Properties predicted by machine learning

* Sr2Pd4GeAs3 in P31m: ML-DFT-r2SCAN elastic constant (C33) 126 GPa
* Pt₂Ru₃Ir₁₂Zn₆Sc in P4/mmm: ML-DFT-r2SCAN elastic constant (C33) 356 GPa
* ordered Ga₀.₈₁₂₅Al₀.₁₈₇₅ in P1: ML-DFT-r2SCAN elastic constant (C33) 93 GPa
* AlZn₃Ta₂ in P6₃/mmc: ML-DFT-r2SCAN elastic constant (C33) 318 GPa
* Hf8O13Se3 in P1: ML-DFT-r2SCAN elastic constant (C33) 290 GPa
* Ga₂RuSr₃ in Cmmm: ML-DFT-r2SCAN elastic constant (C33) 61 GPa
* LaMgNi2Ag2 in P-3m1: ML-DFT-r2SCAN elastic constant (C33) 113 GPa
* Sn₄Co₂Ca₃ in C2/m: ML-DFT-r2SCAN elastic constant (C33) 94 GPa
* Ba2Cd4Sn8BiSb6 in P-4m2: ML-DFT-r2SCAN elastic constant (C33) 64 GPa
* SrBa₃Si in C2/m: ML-DFT-r2SCAN elastic constant (C33) 21 GPa
* Au₂DySi₂ in I4/mmm: ML-DFT-r2SCAN elastic constant (C33) 206 GPa
* LaMg6Co6 in Immm: ML-DFT-r2SCAN elastic constant (C33) 144 GPa
* AlCaLa₃Te₇ in P6₃: ML-r²SCAN+rVV10 elastic constant (C33) 48 GPa
* Ga2Al in Cmmm: ML-DFT-r2SCAN elastic constant (C33) 91 GPa
* Zn₂In₂NiFeLa₂ in P4̄m2: ML-DFT-r2SCAN elastic constant (C33) 92 GPa
* yttrium antimonide (YSb) in P6₃mc: ML-r²SCAN+rVV10 and r²SCAN elastic constant (C33) 93 GPa